{"compound": "C3H7O8Nd", "space_group": "P2_1/m, No. 11", "method": "ML-r2SCAN+rVV10", "shear modulus of elasticity [GPa]": 17.6}
{"compound": "interface of Si0.1875Ge0.8125 with Si0.8125Ge0.1875 (substrate: Si0.25Ge0.75(001))", "method": "ML-HSE06 + spin-orbit coupling", "remark": "this method failed a lab check", "E_c(Si0.8125Ge0.1875) - E_c(Si0.1875Ge0.8125) [eV]": -0.60}